{"formula": "Cd3BeSiGeO7", "sg": "P-1, triclinic", "xc": "ML-r2SCAN", "electronic permittivity by r2SCAN": 4.1}
{"formula": "C13H12N4O4", "sg": "P2_1, monoclinic", "case": "N-on-H antisite defect", "xc": "ML-HSE06", "remark": "further charges may be stable", "transition level above valence band (+1/0) [eV]": 0.3}
{"formula": "Al2CaSr5Te9", "sg": "Ccce, orthorhombic", "xc": "ML-r2SCAN+rVV10", "mean electron mass [m_e]": 0.5}
{"formula": "SnNa8Rb8Ge3S16", "sg": "P6_3/mmc, hexagonal", "xc": "ML-r2SCAN+rVV10", "hole mass [m_e]": 5}
{"formula": "HgZr3O4F6", "sg": "Fm-3m", "xc": "ML-r2SCAN", "electronic permittivity": 3.9}
{"formula": "VInBO4", "sg": "Imma, orthorhombic", "xc": "ML-r2SCAN", "bulk modulus [GPa]": 189}
{"formula": "glassy YGaON (42.3 at.% Y, 3.2 at.% Ga, 27.3 at.% O and 27.3 at.% N)", "xc": "ML-r2SCAN", "remark": "a learned potential made the glass", "static dielectric constant": 21}
{"formula": "ZnPt", "sg": "Pnma, orthorhombic", "case": "single Pt ↔ Zn site swap, charge: 0", "xc": "ML-r2SCAN", "energy to exchange two nearby atoms [eV]": 1.4}
{"formula": "Cu2CaS2", "sg": "P-3m1, trigonal", "case": "Mg-on-Cu substitution", "xc": "ML-HSE06", "remark": "further charges may be stable", "transition level above valence band (+1/0) [eV]": 2.4}
{"formula": "In5NaS8", "sg": "Cmc2_1, orthorhombic", "xc": "ML-r2SCAN+rVV10", "bulk modulus [GPa]": 49}
{"formula": "Al0.9375Ga0.0625As/AlP on InP(001)", "xc": "ML-HSE06 with spin–orbit coupling", "remark": "this method failed a lab check", "hole barrier from the first layer into the second [eV]": 0.3}
{"formula": "W3Mn2S3O24", "sg": "P-1, triclinic", "case": "evaluated at temperature T = 300 K", "xc": "ML-r2SCAN+U", "isotopically pure lattice thermal conductivity [W/(m K)]": 2.0}
{"formula": "Sn2IrRhNb2", "sg": "Pm, monoclinic", "case": "temperature: 300", "xc": "ML-r2SCAN", "mean lattice thermal conductivity with one isotope of each element at 300 K by the Boltzmann equation in r2SCAN [W/(m K)]": 14}
{"formula": "R-3m RbTbS2(10-14) on R-3 TiNb3O6(11-20)", "xc": "ML-r2SCAN+rVV10 with HSE06 band edges", "remark": "4f levels left out", "valence offset (film less substrate) [eV]": -0.6}
{"formula": "Ni5SiO7", "sg": "C2/m", "case": "(001) surface, from the bulk band edges", "xc": "ML-r2SCAN", "ionization energy [eV]": 5.5}
{"formula": "Zn2Cd3Mg7As8", "sg": "Pmm2, orthorhombic", "case": "Li-on-Cd substitution, in the growth environment that most promotes this defect", "xc": "ML-r2SCAN+rVV10 with HSE06 band edges", "remark": "further charges may be stable", "formation energy with Fermi level in mid gap [eV]": 0.0}